Estimates, from a fitted model

Columns: ML-estimated static relative permittivity; ML-estimated Debye temperature [K]; ML-estimated volume per atom [Å³ per atom]; ML-estimated fundamental gap [eV]; ML-estimated thermal conductivity [W/(m K)]
W(BrO)2, 10.3, 186, 22.6, 2.20, 1.93
K2La2HfH8O8, 11.4, 344, 12.04, 5.15, 1.33
NaH4AuCl4O2, 5.3, 186, 16.60, 2.58, 1.09
Si3Bi2S9, 16.1, 229, 23.6, 1.91, 1.26
DyCrSi2O7, 8.7, 600, 11.31, 3.87, 4.54
Ba0.75Sr0.25MnO3, 32.3, 417, 12.88, 2.24, 2.19
Y1.98Ho0.02O3, 11.8, 485, 14.95, 5.69, 10.2
Ca4ErAl3O10, 11.8, 549, 12.98, 6.41, 2.14